- Ba$_{0.5}$Pb$_{0.5}$Zr$_{0.25}$Ti$_{0.75}$O$_{3}$/La$_{0.5}$Y$_{0.5}$ScO$_{3}$ heterojunction on LaScO$_{3}$(001): an ML model of a dielectric-dependent hybrid with spin–orbit coupling (remark: this method failed a lab check) electron barrier from Ba$_{0.5}$Pb$_{0.5}$Zr$_{0.25}$Ti$_{0.75}$O$_{3}$ into La$_{0.5}$Y$_{0.5}$ScO$_{3}$ 2.85 eV
- As$_{12}$La$_{2}$Pd$_{18}$Y [Pm], (001) face: ML-DFT (r2SCAN) surface energy per unit area 0.89 J/m^2
- Mg3BeTe4 [I-42m]: ML-DFT (r2SCAN) (remark: without LO-TO splitting) highest Γ-point phonon frequency 388 1/cm
- Ge$_{0.69}$Mg$_{0.31}$O$_{1.69}$ glass: ML-DFT (r2SCAN) (remark: a learned potential made the glass) formation energy E$_{f}$ -2.32 eV/atom
- Si$_{0.62}$N$_{0.38}$ glass (ρ = 2.994 g/cm³): ML-r2SCAN+rVV10 (remark: a learned potential made the glass) E 212 GPa
- Ta4Ti2CdWO18 [P6322]: ML-DFT (r2SCAN) electronic dielectric permittivity ε$_{el}$ (r2SCAN meta-GGA) 5.50
- Na$_{3}$P$_{2}$S$_{8}$Y [C2/c], calculated at 300 K: ML-DFT (r2SCAN) lattice thermal conductivity κ$_{pure}$ of isotopically pure material 0.59 W/(m·K)
- glassy Fe$_{37}$W$_{63}$: ML-DFT (r2SCAN) (remark: a learned potential made the glass; the modulus is about 15% above a fully relaxed glass's) E 197 GPa